ML estimates for possibly hypothetical materials.

LaPd4Sn3 intermetallic (P4/mmm, #123) by ML-r2SCAN -> bulk modulus under hydrostatic loading 105 GPa
CrAg5SnTe9Au2 (C2/m, #12) by ML-r²SCAN+rVV10 -> bulk modulus under hydrostatic loading 50 GPa
NbVO4 (I41md) by ML-r2SCAN -> bulk modulus under hydrostatic loading 223 GPa
barium iridium palladium germanide Ba2IrPdGe (P4/nmm, #129) by ML-r2SCAN -> bulk modulus under hydrostatic loading 39 GPa